# Neural-network predictions for possibly hypothetical materials

Crystal & Space group & Method & Estimated electronic band gap [eV] \\
\hline
CdSiI4 & Fdd2 & ML-r²SCAN+rVV10 & 2.51 \\
Al1 Bi1 Se5 Sr2 & #36 & ML-r²SCAN+rVV10 & 1.95 \\